Surrogate-model predictions

1. wurtzite GaN, Lu_Ga substitution beside substitutional carbon on the nitrogen sublattice: ML-predicted HSE06 (remark: shallow levels aren't counted) ε(+5/+3) referenced to the valence band edge 0.01 eV